Every entry in this file is a machine-learned estimate of what the listed functional would return, not a calculated or measured result. Some random noise has been added.

For the first-neighbour pair formed by the Mn_i defect and an extra N atom between lattice sites in rutile SnO2, we find the ML-predicted HSE06 pair dissociation energy (energy needed to split the neutral pair into isolated neutral defects) to be 4.0 eV.
When the first-neighbour pair formed by an interstitial Co atom and a single P atom replacing O in tetragonal SrTiO3 is treated with ML-predicted HSE06, the binding energy (neutral pair relative to its separate neutral parts, positive if bound) is 3.22 eV.
Using ML-predicted HSE06, we find that the pair binding energy (neutral charge states, negative if unbound) for Ga substituting for Sc adjacent to the V_Sc defect in bixbyite Sc2O3 is -0.2 eV.
ML-predicted HSE06 predicts the pairing energy (isolated neutral defects minus neutral pair, positive if bound) for the Mn interstitial as a nearest neighbour of the Mn_B substitutional defect in cubic BN to be 1.2 eV.
Applied to a pair of adjacent defects in 4H-SiC comprising Li on the Si sublattice and interstitial Zn, ML-predicted HSE06 gives the binding energy (separated minus paired, all defects neutral) as 6.82 eV.
The neutral binding energy (referenced to the two isolated neutral defects, positive if pairing is favoured) that ML-predicted HSE06 assigns to a complex of vanadium occupying one Zn site and interstitial B at nearest-neighbour separation in zinc-blende ZnTe is about 2.7 eV.
Next is the Cr_Zn substitutional defect and one Zn atom in an interstitial position on neighbouring sites in ZnSe, where ML-predicted HSE06 puts the binding energy (energy released when two neutral defects form a neutral pair) at 0.7 eV.
